ML-r2SCAN with HSE06's shift predicts that non-crystalline Ta0.79La0.21O0.85N0.96 (remark: a learned potential made the glass; this method failed a lab check) has an estimated optical band gap Eg from the Tauc plot of 3.20 eV. ML-r2SCAN predicts that a neutral O vacancy in CuRhO3 (Pnma) (O-rich) has an energy of formation of 2.49 eV. ML-r2SCAN gives BaLu6Ti7O24 (P21/m, no. 11) an ion-clamped dielectric constant of 4.99. ML-r2SCAN gives Ti4Pd2Zn (R-3m, no. 166) an unscreened plasma frequency of 2.69 eV.